ML-r2SCAN gives tetragonal Pd5SnBi(111) (space group P4/mmm, #123) a work function of 4.45 eV.

ML-r2SCAN predicts that tetragonal LiAu7Al2(105) (space group I4/mmm, #139) has a work function of 4.60 eV.